Machine-learning estimates, not calculations

* monoclinic HfO2 (P21/c), Re on Hf's site next to interstitial O: estimated HSE06 binding energy for (Re_Hf–O_i)³⁺ formed from Re_Hf³⁺ + O_i⁰ (> 0 is attractive) -0.18 eV
* SiC (P63mc, hexagonal), migration of the Mo_C–V_C pair, 4H, +1 charge state: ML-estimated r²SCAN migration barrier 5.34 eV